Machine-learning estimates, not calculations

estimated hybrid DFT (HSE06) predicts that As on Si's site next to P on Si's site in 3C-SiC in F-43m has a binding energy E$_{b}$ (> 0 is attractive) for Fermi level at the conduction band minimum of -0.49 eV.
surrogate hybrid DFT (HSE06) gives copper incorporated on the silicon sublattice next to zirconium incorporated on the silicon sublattice in low quartz (SiO$_{2}$) a binding energy E$_{b}$ (> 0 is attractive) for neutral pair from neutral constituents of 0.76 eV.